| crystal | symmetry | functional | minimum plasma energy ħω_p [eV] |
|---|---|---|---|
| orthorhombic Pt₅W | Cmmm, orthorhombic | ML-r²SCAN | 3.52 |
| trigonal SnMgLa | P31m, trigonal | ML-r²SCAN | 1.83 |
| Mg3ZrCu8 | P3m1 | ML-r²SCAN | 3.16 |
| orthorhombic Ga₇AlTi₈ | Fmm2, orthorhombic | ML-r²SCAN | 2.26 |
| orthorhombic Ca₅CrTi₆ | Immm, orthorhombic | ML-r²SCAN | 1.15 |
| hexagonal RhCoY | P6̄2m, hexagonal | ML-r²SCAN | 2.29 |
| orthorhombic TiRh₄Ta₃ | Pmmm, orthorhombic | ML-r²SCAN | 4.47 |
| monoclinic Al₃Ga₂Ag | C2/m, monoclinic | ML-r²SCAN | 7.55 |
| trigonal Mg₃La₉N₂ | P3̄m1, trigonal | ML-r²SCAN | 2.35 |
| CaAl2Sb2 | C2/m | ML-r²SCAN | 0.52 |
| tetragonal Ir₂NpGe₂ | I4/mmm, tetragonal | ML-r²SCAN | 2.63 |
| Hf2Pd5 | C2/m | ML-r²SCAN | 2.99 |
| Sr3Ga2Sn5Au7 | P-4m2 | ML-r²SCAN | 3.55 |
| monoclinic Co₃PaLa₄Si₃ | C2, monoclinic | ML-r²SCAN | 1.33 |
| tetragonal Pd₂Co₁₃ | P4₂/mnm, tetragonal | ML-r²SCAN | 5.57 |
| tetragonal Ba₂₂Te₂Au₃N₁₀ | I4/mmm, tetragonal | ML-r²SCAN+rVV10 | 0.49 |
| Ag4Au5Ge | P4/mmm | ML-r²SCAN | 6.17 |
| rhombohedral Sr₃CdGa₄Si₃Ni₃ | R3m, rhombohedral | ML-r²SCAN | 2.70 |
| tetragonal Pd₅FeSc₂ | I4/mmm, tetragonal | ML-r²SCAN | 2.78 |
| orthorhombic Ge₂Zn₂Al | Cmmm, orthorhombic | ML-r²SCAN | 4.89 |
| triclinic TcHg₁₁Te₄S₈ | P1, triclinic | ML-r²SCAN+rVV10 | 0.18 |
| rhombohedral Ho₄Mg₃Ge₇Rh₅ | R3̄m, rhombohedral | ML-r²SCAN | 2.19 |
| rhombohedral Co₈ZrSc₃ | R3m, rhombohedral | ML-r²SCAN | 3.01 |
| hexagonal InIr₅Zn₃ | P6₃/mcm, hexagonal | ML-r²SCAN | 3.27 |